According to an ML model of a learned potential, glassy Y–La–Sc–O (18.8 at.% Y, 12.8 at.% La, 8.4 at.% Sc and 60 at.% O) has a volumetric mass density of 5.04 g/cm^3.
According to an ML model of a learned potential, amorphous Sb10Si7Tl78Se5 has a volumetric mass density of 5.32 g/cm^3.
According to an ML model of a learned potential, glassy Ge–Sr–O (28.3 at.% Ge, 7.5 at.% Sr and 64.2 at.% O) has a volumetric mass density of 3.71 g/cm^3.
At the ML model of a learned potential level, glassy GeSiS (atomic ratio Ge:Si:S = 26:24:50) shows a volumetric mass density of 2.41 g/cm^3.